Estimated by a model fitted to DFT

With ML-estimated HSE06, we obtain for Na substituting for Ga adjacent to the S_O substitutional defect in β-Ga2O3 (remark: shallow levels aren't counted) a transition level above valence band (0/-2) of 2.49 eV.
With surrogate HSE06, we obtain for an interstitial Cu atom and interstitial Co side by side in silicon (remark: shallow levels aren't counted) a transition level above valence band (+1/0) of 0.74 eV.
With ML-HSE06, we obtain for the W_Hf-Cu_i pair in HfZrO4 (space group Pc) (an ordered alloy) (remark: shallow levels aren't counted) a transition level above valence band (+4/+3) of 1.83 eV.
With ML-HSE06, we obtain for Re substituting for Ga in the first coordination shell of an interstitial Mn atom in wurtzite GaN (remark: shallow levels aren't counted) a +2/+1 thermodynamic level (from VBM) of 1.58 eV.
With ML-HSE06, we obtain for C on Zr's site next to Cl on O's site in m-ZrO2 (remark: shallow levels aren't counted) an energy of the +1/-1 transition above the valence band top of 4.05 eV.
With ML-predicted HSE06, we obtain for the Mo_Ga-Cu_i complex in zinc-blende GaSb (remark: shallow levels aren't counted) a transition level above valence band (+1/0) of 0.37 eV.
With ML-estimated HSE06, we obtain for a complex of an Al_Ti substitution and S on the O site in tetragonal SrTiO3 (remark: shallow levels aren't counted) a thermodynamic charge transition level (+1/-1) from the valence band of 1.67 eV.
Calculations on a complex of an Ag_Hf substitution and a Ni atom at an interstitial site in monoclinic HfO2 with estimated HSE06 (remark: shallow levels aren't counted) yield a ε(-2/-3) referenced to the valence band edge of 4.03 eV.
With estimated HSE06, we obtain for Al replacing an In atom paired with a Ba_In substitution in zinc-blende InP (space group F-43m) (remark: shallow levels aren't counted) a transition level above valence band (0/-1) of 0.37 eV.
Calculations on the Ba_Ge-F_i complex in germanium with ML-predicted HSE06 (remark: shallow levels aren't counted) yield a E(0/-1) − E_VBM of 0.26 eV.
Calculations on the nearest-neighbour pair of the S_O substitutional defect and the Ga_Al substitutional defect in θ-Al2O3 with ML-estimated HSE06 (remark: shallow levels aren't counted) yield a +2/0 charge-state transition energy above the VBM of 1.18 eV.
Calculations on the Be_i-C_i complex in zinc-blende GaP (space group F-43m) with estimated HSE06 (remark: shallow levels aren't counted) yield a thermodynamic charge transition level (0/-2) from the valence band of 2.14 eV.
With ML-HSE06, we obtain for the P-on-N substitution immediately neighbouring a single Li atom replacing B in BN (space group F-43m) (remark: shallow levels aren't counted) a position of the -1/-2 level above the VBM of 3.3 eV.
Calculations on a nearest-neighbor pair of a Mn interstitial and interstitial C in hexagonal La2O3 (space group P-3m1) with estimated HSE06 (remark: shallow levels aren't counted) yield a transition level above valence band (-2/-3) of 4.74 eV.
With surrogate HSE06, we obtain for a single Sr atom replacing Y and Sr occupying one Y site side by side in bixbyite Y2O3 (remark: shallow levels aren't counted) a transition level above valence band (-1/-2) of 0.97 eV.
With ML-predicted HSE06, we obtain for a single Cl interstitial next to one Fe atom in an interstitial position in C (space group Fd-3m) (remark: shallow levels aren't counted) an energy of the -1/-2 transition above the valence band top of 5.21 eV.
With surrogate HSE06, we obtain for the nearest-neighbour pair of substitutional Al on the Sc site and a single Hf atom replacing Sc in bixbyite Sc2O3 (remark: shallow levels aren't counted) a position of the +2/+1 level above the VBM of 0.24 eV.
With ML-HSE06, we obtain for a vacancy on the O site beside Ti substituting for Zr in zircon-type ZrSiO4 (remark: shallow levels aren't counted) a transition level for +1/0 relative to the VBM of 3.6 eV.
With ML-predicted HSE06, we obtain for La on In's site next to P on O's site in bixbyite In2O3 (remark: shallow levels aren't counted) a location of ε(+3/+1) above the valence band edge of 1.8 eV.
Calculations on chlorine in place of one sulfur atom paired with tin at a zinc site in zinc-blende ZnS (space group F-43m) with ML-estimated HSE06 (remark: shallow levels aren't counted) yield a location of ε(+3/+1) above the valence band edge of 1.14 eV.
Calculations on substitutional Sr on the Al sublattice next to Zn in place of one Al atom in wurtzite AlN (space group P63mc) with ML-estimated HSE06 (remark: shallow levels aren't counted) yield a position of the 0/-1 level above the VBM of 1.14 eV.
With estimated HSE06 hybrid DFT, we obtain for hafnium on the silicon site complexed with vanadium at an interstitial site in α-quartz SiO$_2$ (space group P3$_2$21) (remark: shallow levels aren't counted) a (0/+) level relative to the valence band maximum of 5.27 eV.
With ML-estimated HSE06, we obtain for Ga substituting for Si next to a Cr interstitial in 4H-SiC (remark: shallow levels aren't counted) a 0/-1 thermodynamic level (from VBM) of 3.05 eV.
Calculations on the 1NN complex of one Sr atom in place of a host Al atom with one F atom in an interstitial position in rhombohedral LaAlO3 with estimated HSE06 (remark: shallow levels aren't counted) yield a thermodynamic charge transition level (+1/0) from the valence band of 0.53 eV.
Calculations on one B atom in place of a host Zn atom in the first coordination shell of the Te_O substitutional defect in wurtzite ZnO (space group P63mc) with ML-HSE06 (remark: shallow levels aren't counted) yield a ε(+2/+1) referenced to the valence band edge of 0.14 eV.
With ML-estimated HSE06, we obtain for the Sc-on-Si substitution and the V_Si defect side by side in β-Si3N4 (remark: shallow levels aren't counted) a position of the -2/-3 level above the VBM of 2.43 eV.
With ML-estimated HSE06, we obtain for Ti on Ge's site next to a vacancy of O in alpha-quartz GeO2 (remark: shallow levels aren't counted) a transition level above valence band (+2/0) of 2.98 eV.
With estimated HSE06, we obtain for a complex of a single Zr atom replacing Hf and K occupying one Hf site at nearest-neighbour separation in HfSiO4 (space group I41/amd) (remark: shallow levels aren't counted) a +1/0 level relative to the VBM of 0.77 eV.
With ML-predicted HSE06, we obtain for the F_O-S_O complex in orthorhombic Si2N2O (remark: shallow levels aren't counted) a +1/-1 level relative to the VBM of 3.78 eV.
With surrogate HSE06, we obtain for one P atom in place of a host As atom adjacent to one Mg atom in place of a host B atom in cubic BAs (space group F-43m) (remark: shallow levels aren't counted) a (0/-1) level measured from the valence band maximum of 0.02 eV.
Calculations on the Li_Ga-H_i complex in crystalline InGaZnO4, with Ga and Zn ordered in rows with surrogate HSE06 (remark: shallow levels aren't counted) yield a thermodynamic 0/-1 level above the valence band of 0.73 eV.
With ML-HSE06, we obtain for a vanadium interstitial adjacent to Mg replacing W in 2H-tungsten(IV) selenide (space group P6₃/mmc, no. 194) (remark: shallow levels aren't counted) a trap level Et − Ev (1+/0) of 0.18 eV.